Predictions of a model fitted to DFT for possibly hypothetical materials:

ML-DFT (r2SCAN) run on Ag₅Al₆Li₂Ru₃Sc₂ (Pm) finished: interband imaginary permittivity ε″ at 0.75 eV = 43.9